Neural-network predictions for materials that may not exist (not calculations):

- Sn2ZnCaAs4 (I-4): ML-r2SCAN+rVV10 direction-averaged phonon thermal conductivity of the isotopically pure crystal at 300 K from the Boltzmann transport equation with r2SCAN 1.7 W/m-K